Surrogate-model predictions

estimated HSE06 predicts that interstitial Cr paired with a N interstitial in monoclinic HfO2 has a defect-pair binding energy for Cr_i(+2) + N_i(0) → Cr_i–N_i(+2) of 1.28 eV.